# Properties predicted by machine learning for known or invented materials (not simulated directly)

We ran ML-r2SCAN+rVV10 on Hf3Se2 in bilayer form (remark: this method failed a lab check) and found that its work of separation W_sep is 0.502 J m-2.
When V4Hf11SrS5 (Pn-3) is calculated with ML-r2SCAN+rVV10, the E_f is -0.79 eV per atom.
When the a-Si0.6Ca0.4O1.6/GaN interface is calculated with ML-r2SCAN with hybrid band edges (remark: a learned potential made the glass; this method failed a lab check), the CBM of Si0.6Ca0.4O1.6 relative to GaN is 3.10 eV.
We ran ML-DFT (r2SCAN) on the interface between Ru3Ir and a-SiO2 (remark: a learned potential made the glass) and found that its work of separation with slabs frozen at the interface geometry is 0.85 J m-2.
We ran ML-r2SCAN+rVV10 on BaCaAuSn (F-43m) (remark: without LO-TO splitting) and found that its highest-frequency Γ mode without LO–TO splitting is 136 cm⁻¹.
We ran ML-r2SCAN+rVV10 on the (001) surface of PdPb3Bi (C2/m) and found that its E_vac − E_F is 3.93 eV.
When the HgLiSiPS2(010) surface (C2221) is calculated with ML-DFT (r2SCAN), the IP is 5.87 eV.
When BiNaSe2 (R-3m) is calculated with ML-DFT (r2SCAN), the electronic contribution to the dielectric constant is 9.3.
We ran ML-DFT (r2SCAN) on Pt2Sn3Ge (Pn-3m) and found that its K_0 is 109 GPa.
When HgGa6Mg4Te14 (I-4) is calculated with ML-GW (G0W0 from r2SCAN), the predicted band gap E_g is 2.40 eV.
We ran ML-r2SCAN+rVV10 with HSE06 band edges on monoclinic Li3TaO4(001) covered by C49 ZrSi2(010) (remark: this method failed a lab check) and found that its Schottky barrier to the conduction band is 1.53 eV.
We ran ML-r2SCAN with HSE06 band edges on a PdSn/AlN(10-10) stack (remark: this method failed a lab check) and found that its Schottky barrier to the conduction band is 3.02 eV.
When an Ag(111) coating on C40-type TaSi2(11−21) is calculated with ML-r2SCAN+rVV10 (remark: this method failed a lab check), the W_sep is 2.23 J m-2.
We ran ML-r2SCAN+rVV10 with HSE06 band edges on tetragonal CuInSe2(110) covered by tetragonal CuGaTe2(110) and found that its VBM of CuGaTe2 relative to CuInSe2 is 0.41 eV.
We ran ML-DFT (r2SCAN) on Nb2Ni2O7 (P-1) and found that its static k value is 16.0.
When Y3IrO7 (P21/m) is calculated with ML-hybrid DFT (HSE06), the predicted band gap E_g is 1.69 eV.